Rough figures, taken from calculations and perturbed at random

approximate DFT-r2SCAN gives Ti(i) diffusion in ZnO (zinc monoxide) (charge state +4) (remark: In r2SCAN a form with the displaced host atom further from the guest, or the host further rearranged, lies up to 0.5 eV below the lowest compact form) an E_m in the (0 0 1) plane of 1.15 eV.
approximate DFT-HSE06 predicts that diffusion of O-site F via O vacancies in θ-aluminum(III) oxide (charge state +3) (remark: The guest and the vacancy have formal charges of one sign, so they may repel, and be kept together only by the definition) has a migration barrier along [0 1 0] of 1.76 eV.
approximate DFT-HSE06 gives C(i) diffusion in ordered ferroelectric Hf0.5Zr0.5O2 (charge state +4) a migration barrier along [1 0 0] of 0.96 eV.
approximate DFT-r2SCAN gives Ru(i) diffusion in zinc-blende ZnS (charge state +2) (remark: If the spin changes on the way, to 2 unpaired electrons, the barrier in r2SCAN in the smaller cell could be as low as 1.80 eV; If the spin changes on the way, to 4 unpaired electrons, the barrier in r2SCAN could be as low as 1.71 eV; If the spin changes on the way, to 4 unpaired electrons, the barrier in HSE06 could be as low as 1.87 eV) a three-dimensional migration energy of 2.25 eV.
approximate DFT-r2SCAN gives Be(i) diffusion in cuprite red copper oxide (charge state +2) (remark: In r2SCAN a form with the displaced host atom further from the guest, or the host further rearranged, lies up to 0.1 eV below the lowest compact form; The lowest form's or the saddle's largest moves, in the smaller cell and then in HSE06, add up to over 0.8 Å, so HSE06's value is less sure) a three-dimensional migration energy of 0.05 eV.
approximate DFT-HSE06 gives Ru(i) diffusion in AlAs (aluminium arsenide) (charge state +2) (remark: At the highest saddle the closed shell isn't the lowest electronic state; If the spin changes on the way, to 2 unpaired electrons, the barrier in r2SCAN in the smaller cell could be as low as 2.23 eV; If the spin changes on the way, to 4 unpaired electrons, the barrier in r2SCAN could be as low as 2.14 eV; If the spin changes on the way, to 4 unpaired electrons, the barrier in HSE06 could be as low as 2.14 eV) a three-dimensional migration energy of 2.46 eV.
approximate DFT-HSE06 predicts that diffusion of Si-site B via Si vacancies in Si (elemental silicon) (charge state -1, unpaired electrons: 2) has a three-dimensional migration energy of 2.18 eV.
approximate DFT-r2SCAN predicts that H(i) diffusion in orthorhombic disilicon dinitride oxide (charge state -1) has a migration barrier along [0 1 0] of 1.16 eV.
approximate DFT-r2SCAN gives C(i) diffusion in InP (indium monophosphide) (charge state +2) a three-dimensional migration energy of 1.05 eV.
approximate DFT-r2SCAN gives Hf(i) diffusion in 4H-carborundum (charge state 0) (remark: The lowest form's or the saddle's largest moves, in the smaller cell and then in HSE06, add up to over 0.8 Å, so HSE06's value is less sure) an E_m in the (0 0 1) plane of 1.67 eV.
approximate DFT-r2SCAN predicts that N migration by the vacancy mechanism in MoS2 (P63/mmc) (bulk 2H, on S's site, paired with a vacancy of S, charge -1, unpaired electrons: 2) has an E_m in the (0 0 1) plane of 2.87 eV.
approximate DFT-r2SCAN predicts that Br(i) diffusion in ordered zinc-blende In0.5Ga0.5As (charge state +1) has an E_m in the (0 0 1) plane of 0.53 eV.
approximate DFT-HSE06 predicts that P migration by the interstitial mechanism in GeO2 (P3121) (α-quartz, charge +5) has a migration barrier along [0 0 1] of 2.11 eV.
approximate DFT-r2SCAN gives W(i) diffusion in zircon-type ZrSiO4 (charge state +2, unpaired electrons: 2) (remark: If the spin changes on the way, to 0 unpaired electrons, the barrier in r2SCAN could be as low as 0.99 eV; If the spin changes on the way, to 0 unpaired electrons, the barrier in HSE06 could be as low as 1.05 eV) a migration barrier along [0 0 1] of 1.56 eV.
approximate DFT-HSE06 gives diffusion of C-site B via C vacancies in diamond-cubic carbon (charge state -1, unpaired electrons: 2) a three-dimensional migration energy of 4.71 eV.
approximate DFT-r2SCAN predicts that W(i) diffusion in anatase titanium(IV) oxide (charge state +4) has a three-dimensional migration energy of 2.24 eV.